Surrogate-model predictions

| Crystal | Theory | Remark | Work of separation [J/m²] |
|---|---|---|---|
| orthorhombic CrB(010)/hexagonal Zr5Al3C(10-10) | ML-estimated r2SCAN+rVV10 | - | 4.81 |
| tetragonal MnGa(001)/orthorhombic Sr2Ge(001) | ML-estimated r2SCAN+rVV10 | this method failed a lab check: work of separation | 1.66 |